SiAs2 [Pbam], O on As's site by ML-HSE06 (remark: further charges may be stable) → E(-/0) - E_VBM 1.02 eV
1L-Sb2Te3 supported on NiTe2 by ML-r2SCAN+rVV10 with HSE06 band edges (remark: this method failed a lab check) → Schottky barrier to the conduction band 0.04 eV
AgAlGd [P-62m], (11-21) face by ML-r2SCAN → E_surf 1.18 J m⁻²
Al3La4Sr9 [P63/mmc] by ML-r2SCAN+rVV10 → bulk modulus K 21.1 GPa
LaZrOx glass (La:Zr = 84:16) by ML-r2SCAN+rVV10 (remark: a learned potential made the glass) → density ρ 6.12 g/cm³
CaCs2F6Mn [Fm-3m] by ML-r2SCAN+U → effective mass of a hole (m*h) 19.2 mₑ
BaMg4Te5 [P213] by ML-r2SCAN+rVV10 → bulk modulus K 31.3 GPa
Ba2O7Ta2 [Fd-3m] by ML-r2SCAN → shear modulus 96 GPa